Surrogate-model predictions

Q: What does ML-estimated r2SCAN+rVV10 give for P63/mcm Mn5Ge3(10-10) on Cmc21 Si2N2O(110) (remark: this method failed a lab check: work of separation)?
A: The ideal work of separation (W_sep) is 1.68 J/m2.

Task: estimate the ML-estimated r2SCAN+rVV10 result for hexagonal BN(0001)/monoclinic MgV2O6(001).
Answer: ideal work of separation (W_sep) 0.27 J/m2

Task: estimate the ML-estimated r2SCAN+rVV10 result for tetragonal Zr2Si(211)/tetragonal Zr2Ni(211).
Answer: ideal work of separation (W_sep) 3.68 J/m2

Q: What does ML-estimated r2SCAN+rVV10 give for tetragonal Hf2Si(211)/tetragonal BaS3(100) (remark: this method failed a lab check: work of separation)?
A: The ideal work of separation (W_sep) is 2.83 J/m2.